# Approximate values from a learned model for materials that may not exist (not simulated directly)

With ML-r²SCAN, we obtain for glassy Ta–Sb–Te–S (20 at.% Ta, 48 at.% Sb, 18 at.% Te and 14 at.% S) (remark: a learned potential made the glass) a low-frequency dielectric constant of 31.5.